Estimates for ideal, clean interfaces

When the BeO(10-10)/RbTmS2(10-14) interface is calculated with ML-estimated r²SCAN+rVV10, the work of separation W_sep is 0.87 J m-2.

When Fm-3m ThSe(100) on R3m InSe(0001) is calculated with ML-estimated r²SCAN+rVV10 (remark: this method failed a lab check: work of separation), the work of separation W_sep is 0.39 J m-2.

We ran ML-estimated r²SCAN+rVV10 on the CuTe(001)/V3B4(001) interface and found that its work of separation W_sep is 2.07 J m-2.

When the PtSi(101)/YbSi2(11-20) interface is calculated with ML-estimated r²SCAN+rVV10, the work of separation W_sep is 2.21 J m-2.

We ran ML-estimated r²SCAN+rVV10 on a K(110)/HfO2(101) (tetragonal zirconia structure) stack (remark: this method failed a lab check: a work of adhesion's change between two substrates) and found that its work of separation W_sep is 0.67 J m-2.

When the Mg(0001)/SrN6(011) interface is calculated with ML-estimated r²SCAN+rVV10 (remark: this method failed a lab check: work of separation), the work of separation W_sep is 0.36 J m-2.

When the TaB2(10-11)/Rh2S3(001) interface is calculated with ML-estimated r²SCAN+rVV10 (remark: this method failed a lab check: work of separation), the work of separation W_sep is 1.95 J m-2.

We ran ML-estimated r²SCAN+rVV10 on the In(001)/NbIr3(110) interface and found that its work of separation W_sep is 3.74 J m-2.

When P63mc CdS(10-10) on Fm-3m Li2S(111) is calculated with ML-estimated r²SCAN+rVV10, the work of separation W_sep is 0.64 J m-2.

We ran ML-estimated r²SCAN+rVV10 on a Cu(111)/Hf-terminated SrHfO3(010) (orthorhombic perovskite structure) stack (remark: this method failed a lab check: a work of adhesion's change between two substrates) and found that its work of separation W_sep is 1.18 J m-2.

We ran ML-estimated r²SCAN+rVV10 on Pnma Ir2Si(001) on Pnma YFeO3(100) (remark: this method failed a lab check: work of separation) and found that its work of separation W_sep is 2.63 J m-2.

When the Pt6Si5(001)/CaI2(0001) interface is calculated with ML-estimated r²SCAN+rVV10 (remark: this method failed a lab check: work of separation), the work of separation W_sep is 0.27 J m-2.

We ran ML-estimated r²SCAN+rVV10 on the Au(100)/Sb2Te3(0001) interface (remark: this method failed a lab check: work of separation) and found that its work of separation W_sep is 1.02 J m-2.

When Pm-3m VRh3(111) on P63/mmc MoS2(0001) is calculated with ML-estimated r²SCAN+rVV10 (remark: this method failed a lab check: work of separation), the work of separation W_sep is 1.78 J m-2.

When the hexagonal NbN(10-11)/SrMoO4(001) interface is calculated with ML-estimated r²SCAN+rVV10 (remark: this method failed a lab check: work of separation), the work of separation W_sep is 2.35 J m-2.

We ran ML-estimated r²SCAN+rVV10 on R-3m LiPb(11-20) on P-3m1 Ba3MgNb2O9(11-20) (remark: this method failed a lab check: work of separation) and found that its work of separation W_sep is 0.85 J m-2.

When the Ni3Sn4(001)/Pt2Si(101) interface is calculated with ML-estimated r²SCAN+rVV10, the work of separation W_sep is 2.3 J m-2.

When R-3 ZnTiO3(0001) on Pnma SrCaGe(100) is calculated with ML-estimated r²SCAN+rVV10, the work of separation W_sep is 2.16 J m-2.

When a Co(0001)/AlPO4(10−12) (berlinite structure) stack is calculated with ML-estimated r²SCAN+rVV10 (remark: this method failed a lab check: a work of adhesion's change between two substrates), the work of separation W_sep is 1.14 J m-2.

When the TaP(101)/TbHg(110) interface is calculated with ML-estimated r²SCAN+rVV10, the work of separation W_sep is 2.71 J m-2.

When Fm-3m MgSe(100) on Fm-3m NaI(100) is calculated with ML-estimated r²SCAN+rVV10, the work of separation W_sep is 0.25 J m-2.

We ran ML-estimated r²SCAN+rVV10 on the tetragonal HfO2(001)/Y3GaO6(110) interface and found that its work of separation W_sep is 1.54 J m-2.

We ran ML-estimated r²SCAN+rVV10 on P4/nmm TaMoN(001) on Cmmm BiTi8O7(010) and found that its work of separation W_sep is 1.93 J m-2.

When the Au(110)/Y2Ti2O7(110) interface is calculated with ML-estimated r²SCAN+rVV10 (remark: this method failed a lab check: work of separation), the work of separation W_sep is 0.71 J m-2.

When the InBi(001)/GaAsO4(01-12) interface is calculated with ML-estimated r²SCAN+rVV10 (remark: this method failed a lab check: work of separation), the work of separation W_sep is 0.47 J m-2.

When the MgF2(100)/Ho2O2Se(01-11) interface is calculated with ML-estimated r²SCAN+rVV10, the work of separation W_sep is 0.74 J m-2.

When the Au(111)/Lu2WO6(101) interface is calculated with ML-estimated r²SCAN+rVV10 (remark: this method failed a lab check: work of separation), the work of separation W_sep is 0.94 J m-2.

We ran ML-estimated r²SCAN+rVV10 on the Zr2Se(100)/Tm(10-10) interface and found that its work of separation W_sep is 2.29 J m-2.

When the MnGa(001)/cubic LaAlO3(100) interface is calculated with ML-estimated r²SCAN+rVV10 (remark: this method failed a lab check: work of separation), the work of separation W_sep is 2.25 J m-2.

When the LaCuO3(10-14)/TlF(100) interface is calculated with ML-estimated r²SCAN+rVV10 (remark: this method failed a lab check: work of separation), the work of separation W_sep is 0.49 J m-2.

We ran ML-estimated r²SCAN+rVV10 on a Rh(111)/InTaO4(010) (wolframite structure) stack (remark: this method failed a lab check: a work of adhesion's change between two substrates) and found that its work of separation W_sep is 1.54 J m-2.

When the MoSi2(101)/Ta(100) interface is calculated with ML-estimated r²SCAN+rVV10, the work of separation W_sep is 4.98 J m-2.